Please note that all values here are machine-learned estimates of the indicated method's results, not actual calculations or measurements. Some random noise has been added.

The estimated DFT (r2SCAN) result for the relaxed work of separation (impurity left on the energetically preferred surface) of TiB (210) coated with Mg (0001), with a sheet density of 1.0e15 O atoms per cm² at the boundary (remark: not checked against measurements) is 1.24 J m-2.
Applied to In (101) on LiF (110) with 3.7e14 atoms/cm² of Si between them (remark: not checked against measurements), estimated DFT (r2SCAN) gives the separation energy per unit area (after relaxation, impurity kept on the side that minimizes the energy) as 0.4 J m-2.
Estimated DFT (r2SCAN) relaxed film-substrate work of separation for the Pd (001)/W-ended W2B (001) stack with 4.9e14 atoms/cm² of Mg between the layers (remark: not checked against measurements): 4.3 J m-2.
In this work, the work of separation (relaxed, with the impurity staying on whichever surface gives the lower energy) for an interface holding 0.85 ML of F between Al3Sc (111) and WSi-ended W5Si3 (110) (remark: this method has passed no lab check, and failed one on pairs that react) at the estimated r²SCAN+rVV10 level is about 1.2 J m-2.
The estimated DFT (r2SCAN) result for the relaxed separation work of Mo (110) on rock salt-type TaN (001) with 11.4 O atoms per square nanometre trapped beneath the film (remark: not checked against measurements) is 1.67 J m-2.
The table lists the estimated DFT (r2SCAN) relaxed separation work for the Cr (110)/MgO (110) stack with 10.7 Cl atoms per square nanometre between the layers (remark: not checked against measurements) as about 0.38 J m-2.
Using estimated DFT (r2SCAN), we find that the relaxed adhesion energy (work per area to split the interface, minimized over which surface keeps the impurity) for a film of Al3Sc (111) on C49-type TiSi2 (111) with C impurities at 2.9e14 cm⁻² at the interface (remark: not checked against measurements) is about 2.23 J m-2.
This section concerns the Cu (001)/Si2N2O (010) stack with 11.6 atoms/nm² of B between the layers (remark: not checked against measurements), whose relaxed work of separation (impurity left on the energetically preferred surface) in estimated DFT (r2SCAN) is about 1.89 J m-2.
Question: For Sb (0001) on rutile-type TiO2 (110) with Zr at a coverage of 2.00 ML where the two meet (remark: this method failed a lab check: a work of adhesion's change between two substrates), what is the relaxed separation energy per unit area in estimated r²SCAN+rVV10? Answer: about 2.4 J m-2.
